Estimates, from a fitted model

compound | ML-estimated transverse sound velocity [m/s]
LuRu0.96Co0.04As 2500
Nd2CuPd 1400
K7VAs4 1800
Mn3Co3As2P 3100
Zr1.12Sb0.9Pt0.0588Rh0.9212 2700
V3SiC2 5261
MgSb 2300
Co3La (R-3m, #166) 1800